Estimates, from a fitted model

# ML-estimated volume per atom [Å³]
TiZn2PH2O7: 10.6
ErInNi: 19.7
Er2Ge2Pt: 20
Gd3Sn4Se4: 26
LiVH6: 7.5
BaP4PdO12: 14.2
MnF2(H2O)2(V4H4N2): 8.6
Rb2H2SeF4S2: 19.3
Pr3Ge2Cl3O7: 16.4
CaHBr3O9 (space group P21/c): 14.7
LuIn0.9Mn0.1Pt: 21
Gd2MoS3O12: 13.2
TlGeBr6: 33
Na4Cr3Bi2O14: 14.5
Cu(OH)I: 17.8
BaGdCd2O5: 15.3
LaSm2O4H: 14.4
AgRbSiF6: 14.9
Ba3Co2WO9: 13.4
LiAl0.15Co0.85O2: 8.2
RbScP2O7: 14.6
Rb2TaF7: 17.2
Bi5Si2F9: 18.5
SrP6Pd12: 15.1
MnBi2Se2Cl3O7: 17.9
CsSr2P3O10: 16.1
RbBr4Ir6: 23
SnMoSe2O9: 14.3
Cs2H4RuNBr5O3: 23
BaFeInO4: 14.7
Zn2WBr2O3: 20
RhOF: 11.0